Surrogate-model predictions

HfO2 (space group P21/c), As hopping via vacancies, monoclinic, on Hf's site, paired with a vacancy of Hf, charge -3
functional: ML-r2SCAN
activation energy for migration: 3.8 eV